Crystal & Symmetry & System & Functional & Remark & Result \\
\hline
glassy B₂₇.₄Mg₅.₇Si₄.₅Ca₃.₃O₅₉.₁ & - & - & ML-r²SCAN & a learned potential made the glass & DC dielectric constant 5.30 \\
cubic Rb₂Te(111) grown on tetragonal SrMoO₄(001) & - & - & ML-r2SCAN+rVV10 & this method failed a lab check & interfacial work of separation 0.31 J/m^2 \\
Zr₈N₇ & P4/mmm & - & ML-r²SCAN & - & G-modulus 126 GPa \\
CsEu2Ag2PbI9 & Cm & - & ML-r2SCAN+rVV10 & - & isotope-pure κ_ph at room temperature, averaged over directions (BTE, r2SCAN) 0.291 W/m-K \\
Zr₃Ir/ZnO(101̄0) & - & - & ML-r²SCAN & - & interface energy E_int -3.95 J/m^2 \\
glassy GaSiTeS (atomic ratio Ga:Si:Te:S = 13:3:11:73) & - & - & ML-r2SCAN+D3 & a learned potential made the glass & estimated E_gap (excl. tail states) 1.32 eV \\
Na₃Cr₃GeS₈ & R3̄m & - & ML-HSE06 & - & estimated energy band gap 1.99 eV \\
1L-antimonene in contact with Au(100) & - & - & ML-r2SCAN+rVV10 with HSE06 band edges & this method failed a lab check & Φ_Bn 0.79 eV \\
Al-terminated Ti₃AlC₂(0001) covered by RuAl(110) & - & - & ML-r2SCAN+rVV10 & this method failed a lab check & interfacial work of separation 3.97 J/m^2 \\
CdBe₄Te₅ & I4̄m2 & Li_Be center & an ML model of the study of a defect (r2SCAN+rVV10, against HSE06's band edges, with one trapped carrier's self-interaction removed) & further charges may be stable & formation energy of the defect with the Fermi level at mid-gap, under growth conditions that favour it -0.53 eV \\
HfGe/F-terminated diamond(001) & - & - & ML-r²SCAN & - & interface energy E_int -2.63 J/m^2 \\
Nb₂Co₁₄RePt₁₂Au₃ (101̄7) surface & R3̄m & - & ML-r²SCAN & - & workfunction 5.00 eV \\
LiLa4Ca5 & C2/m & - & ML-r²SCAN & - & incompressibility 19.7 GPa \\
Ca2Be4Zn2CdWO12 & P21/c & - & ML-r2SCAN+rVV10 & - & ΔE_f -2.57 eV/atom \\
ScTaIr2 & Fm-3m & neutral Ta vacancy, Ta-rich & ML-r²SCAN & - & E_form 0.29 eV \\
ScZnAsO (0 0 1) surface & P4/nmm & - & ML-r²SCAN & - & ionization potential 4.67 eV \\